Estimates for ideal, clean interfaces

## Pm-3n Nb3Au(100) on P63/mmc LiO(0001)
ML-predicted r2SCAN+rVV10 results
remark: this method failed a lab check: work of separation
interfacial work of separation: 7.11 J m⁻²

## LaH2(111) [Fm-3m]/Zr5Te6(11-20) [P-3m1]
ML-predicted r2SCAN+rVV10 results
interfacial work of separation: 1.45 J m⁻²